Values estimated by a neural network for known or invented materials (not calculations)

- Rb2IrO2S (space group #15): ML-DFT-r2SCAN average electron effective mass 5 m_e